Rough figures, taken from calculations and perturbed at random

[approximate HSE06] germanium, complex of a F interstitial and interstitial H: binding energy at E_F = the conduction band's bottom = 0.17 eV
[approximate HSE06] wurtzite BeO, interstitial H next to interstitial H: binding energy (positive if they attract) (between neutral defects) = 3.66 eV
[approximate HSE06] monoclinic ZrO2, nearest-neighbor pair of Si substituting for Zr and substitutional Si on the Zr sublattice: binding energy at E_F = the host's own trapped hole's level = 0.18 eV
[approximate HSE06] wurtzite AlN in P63mc, C on N's site next to Ca on Al's site: energy gain upon C_N(0) + Ca_Al(-1) → C_N–Ca_Al(-1) = 0.73 eV